Machine-learning estimates, not calculations

estimated r2SCAN+rVV10 run on monoclinic NbTe2(10-1) on top of trigonal Ho2O2Se(01-11) (remark: this method failed a lab check: work of separation) finished: work of separation = 0.56 J m-2
estimated r2SCAN+rVV10 run on cubic YRh2(111) on top of cubic KCl(100) (remark: this method failed a lab check: work of separation) finished: work of separation = 0.73 J m-2
estimated r2SCAN+rVV10 run on P63/mmc Sr(10-11) on P4/nmm ThOTe(001) (remark: this method failed a lab check: work of separation) finished: work of separation = 0.99 J m-2
estimated r2SCAN+rVV10 run on Pm-3m NbIr3(111) on P21/m ZrSe3(001) (remark: this method failed a lab check: work of separation) finished: work of separation = 1.69 J m-2
estimated r2SCAN+rVV10 run on YF3(001) (β-YF3 type)–TiAl(101) interface (remark: this method failed a lab check: a work of adhesion's change between two substrates) finished: work of separation = 0.74 J m-2
estimated r2SCAN+rVV10 run on orthorhombic ScGe2(021) on top of cubic TmMg(100) finished: work of separation = 2.91 J m-2
estimated r2SCAN+rVV10 run on CuAu(101) on RuSi(110) (caesium chloride structure) (remark: this method has passed no lab check, and failed one on pairs that react) finished: work of separation = 2.54 J m-2
estimated r2SCAN+rVV10 run on hexagonal NbN(10-10) on top of hexagonal Er(10-10) finished: work of separation = 3.67 J m-2
estimated r2SCAN+rVV10 run on tetragonal Ti5Si4(001) on top of hexagonal WN(10-10) finished: work of separation = 2.73 J m-2
estimated r2SCAN+rVV10 run on orthorhombic YGe(001) on top of hexagonal Ti2InN(0001) finished: work of separation = 2.92 J m-2
estimated r2SCAN+rVV10 run on Fm-3m Ag(111) on C2/c SnNb2O6(100) (remark: this method failed a lab check: work of separation) finished: work of separation = 0.64 J m-2
estimated r2SCAN+rVV10 run on Li2O(110) (antifluorite type)–Na(110) interface (remark: this method failed a lab check: a work of adhesion's change between two substrates) finished: work of separation = 0.4 J m-2
estimated r2SCAN+rVV10 run on Pm-3m Sr3SnO(110) on Pna21 CdP2(100) (remark: this method failed a lab check: work of separation) finished: work of separation = 1.04 J m-2
estimated r2SCAN+rVV10 run on P3121 Se(10-10) on P63/mmc MnTe(10-12) finished: work of separation = 0.61 J m-2
estimated r2SCAN+rVV10 run on Pm-3m HoTl(100) on Fm-3m NdS(100) finished: work of separation = 1.5 J m-2
estimated r2SCAN+rVV10 run on cubic TmAu(110) on top of monoclinic InTaO4(010) (remark: this method failed a lab check: work of separation) finished: work of separation = 2.41 J m-2
estimated r2SCAN+rVV10 run on cubic TiN(100) on top of tetragonal Cu2ZnGeTe4(100) (remark: this method failed a lab check: work of separation) finished: work of separation = 0.63 J m-2
estimated r2SCAN+rVV10 run on P-3m1 NiTe2(0001) on Cmce Ga(100) finished: work of separation = 0.72 J m-2
estimated r2SCAN+rVV10 run on I4/mcm Ta2Ni(110) on P-3m1 Sb2Te(0001) finished: work of separation = 2.97 J m-2
estimated r2SCAN+rVV10 run on trigonal HfTe2(0001) on top of tetragonal BaTiO3(100) (remark: this method failed a lab check: work of separation) finished: work of separation = 0.43 J m-2
estimated r2SCAN+rVV10 run on Al(001) on N-ended TaN(11−21) (ε-TaN structure) (remark: this method has passed no lab check, and failed one on pairs that react) finished: work of separation = 2.47 J m-2
estimated r2SCAN+rVV10 run on P-421c Pd4S(110) on P-3m1 Ge2As2Te5(0001) (remark: this method failed a lab check: work of separation) finished: work of separation = 1.96 J m-2
estimated r2SCAN+rVV10 run on P-3m1 Ti2O(0001) on P-3m1 NiTe2(0001) finished: work of separation = 2.72 J m-2
estimated r2SCAN+rVV10 run on I41/amd Mo2N(101) on I-4 Ni3P(110) finished: work of separation = 4.05 J m-2